According to ML-r²SCAN with HSE06's shift, a-GaGe$_{2}$Si (remark: a learned potential made the glass; this method failed a lab check) has an estimated Tauc gap of 0.87 eV.
According to ML-r2SCAN, Zr2V6Sb9 [P4/nmm] has a plasma frequency ω$_{p}$ of 2.03 eV.
At the ML-r²SCAN+rVV10 level, TcGe2PtO8 [P21] (remark: without LO-TO splitting) shows a highest optical phonon frequency at Γ of 818 cm^-1.
According to ML-r2SCAN, NRh$_{2}$ [P6$_{3}$/mmc, no. 194] (remark: without LO-TO splitting) has a highest optical phonon frequency at Γ of 540 cm^-1.
According to ML-r2SCAN, Ca$_{3}$Cu$_{2}$Sb$_{4}$Au$_{2}$ [P6$_{3}$mc, no. 186] has a plasma frequency ω$_{p}$ of 2.00 eV.
At the ML-r2SCAN level, Na$_{6}$Pa$_{3}$Cu$_{4}$Sb$_{3}$WO$_{23}$ [Fm-3m, no. 225] shows an estimated band-gap energy of 0.87 eV.
According to ML-r²SCAN+rVV10, the (10-1) surface of Cs2HgSiS4 [Pc] has an E$_{surf}$ of 0.26 J/m2.
According to ML-r²SCAN+rVV10, without spin-orbit coupling, over all directions, SnTiO$_{4}$ [P2/c, no. 13] has an electron effective mass m* of 1.63 m_0.
According to ML-r2SCAN, a-Si-Sr-O (cation ratio Si:Sr = 57:43) (remark: a learned potential made the glass) has an energy of formation (E$_{form}$) of -3.12 eV atom⁻¹.
At the ML-r2SCAN level, amorphous SiO$_{2}$/HfO$_{2}$ with a mixed-oxide dipole layer (50% Ag, 50% Y) (remark: a learned potential made the glass; this method failed a lab check; the HfO2 is largely crystalline) shows a shift in threshold voltage of -0.855 V.
At the ML-LDA level, Ga$_{5}$Zn$_{2}$Sc$_{4}$Mg$_{12}$ [P-4m2, no. 115] shows a shear modulus G of 36.1 GPa.
At the ML-r2SCAN level, Pa4PuO10 [R-3m] shows an estimated band-gap energy of 0.00 eV.
At the ML-r2SCAN level, the crystalline Ni$_{3}$Al/ZrO$_{2}$ interface (remark: a learned potential made the glass; this method failed a lab check) shows an EWF of 4.25 eV.
According to ML-RPBE, the (31-1) surface of Ni8PtB2 [C2/m] has a RPBE adsorption energy of N of -0.32 eV.
At the ML-r²SCAN with HSE06 band edges level, the Al$_\text{Mg}$ defect in MgNa$_{2}$Si$_{5}$O$_{12}$ clinopyroxene (growth conditions giving the lowest defect formation energy) (remark: further charges may be stable) shows a defect formation energy E^f for a mid-gap Fermi level of 0.19 eV.
According to ML-r2SCAN, Pt$_{6}$Ni$_{10}$In$_{4}$Y$_{3}$ [Immm, no. 71] has a shear modulus G of 59 GPa.